Surrogate-model predictions

Compound, Symmetry, System, Theory, Migration barrier [eV]
θ-Al2O3, No. 12, "W diffusing interstitially, charge state 0", surrogate hybrid DFT (HSE06), 0.83
HfSiO4, I41/amd, "Te migration by the vacancy mechanism, zircon-type, on O's site, paired with a vacancy of O, charge 0", ML-estimated DFT (r2SCAN), 4.2
rutile GeO2, No. 136, "vacancy-assisted diffusion of substitutional Cd on Ge sites, charge state -6", ML-DFT (r2SCAN), 2.43
Mo, Im-3m, "In migration by the vacancy mechanism, bcc, on Mo's site, paired with a vacancy of Mo", surrogate DFT (r2SCAN), 1.7
monoclinic ZrO2, No. 14, "Al diffusing interstitially, charge state +1", ML-estimated hybrid DFT (HSE06), 2.44
AlN (aluminum nitride), -, "Hf diffusing interstitially, charge state +4", estimated DFT (r2SCAN), 1.86
BeO, P63mc, "Sc migration by the vacancy mechanism, wurtzite, on Be's site, paired with a vacancy of Be, charge -1", surrogate DFT (r2SCAN), 2.79
orthorhombic Si2N2O, No. 36, "C diffusing interstitially, charge state -2", ML-estimated DFT (r2SCAN), 1.99
ZnO, P63mc, "Al migration by the interstitial mechanism, wurtzite, charge +1", surrogate DFT (r2SCAN), 1.14
3C-SiC, No. 216, "Y diffusing interstitially, charge state +3", surrogate DFT (r2SCAN), 2.86
GaP (gallium phosphide), -, "vacancy-assisted diffusion of substitutional Nb on Ga sites, charge state -1", surrogate DFT (r2SCAN), 2.26
GaSb (gallium antimonide), -, "vacancy-assisted diffusion of substitutional La on Ga sites, charge state -1", ML-predicted DFT (r2SCAN), 2.17
β-Si3N4, No. 176, "Sb diffusing interstitially, charge state +1", ML-predicted DFT (r2SCAN), 0.08
Nb, -, vacancy-assisted diffusion of substitutional Pd on Nb sites, ML-DFT (r2SCAN), 1.27
anatase TiO2, No. 141, "Cu diffusing interstitially, charge state +3", estimated DFT (r2SCAN), 0.97
α-quartz SiO2, No. 154, "C diffusing interstitially, charge state -2", ML-predicted DFT (r2SCAN), 1.73